Estimated by a model fitted to DFT

theta-alumina, pair made of P at the Al position and an interstitial Ni atom
functional: estimated HSE06 hybrid DFT
remark: shallow levels aren't counted
(0/+2) CTL above the VBM: 4.1 eV

monoclinic zirconia, pair made of Be at the Zr position and Y at the Zr position
functional: ML-estimated HSE06 hybrid DFT
remark: shallow levels aren't counted
(−1/0) CTL below the CBM: 4.19 eV

α-quartz SiO2 in P3221, Na on Si's site next to interstitial C
functional: ML-HSE06 hybrid DFT
pair binding energy ((Na_Si–C_i)^-3 formed from Na_Si^-3 + C_i^0, > 0 is attractive): 1.16 eV

gallium nitride, pair made of C at the Ga position and Mo at the Ga position
functional: surrogate HSE06 hybrid DFT
pair binding energy (p-type limit, E_F = E_v, > 0 is attractive): -0.54 eV

monoclinic hafnium oxide, pair made of Ca at the Hf position and Cu at the Hf position
functional: surrogate HSE06 hybrid DFT
pair binding energy ((Ca_Hf–Cu_Hf)^0 formed from Ca_Hf^0 + Cu_Hf^0, > 0 is attractive): 1.14 eV

aluminum nitride, pair made of As at the Al position and Mn at the Al position
functional: ML-HSE06 hybrid DFT
remark: shallow levels aren't counted
(−2/−1) CTL above the VBM: 5.33 eV

4H-silicon carbide, pair made of P at the Si position and Sb at the C position
functional: estimated HSE06 hybrid DFT
pair binding energy (neutral defects, > 0 is attractive): 0.73 eV

rutile tin dioxide, pair made of La at the Sn position and W at the Sn position
functional: ML-HSE06 hybrid DFT
remark: shallow levels aren't counted
(+1/+2) CTL below the CBM: 2.79 eV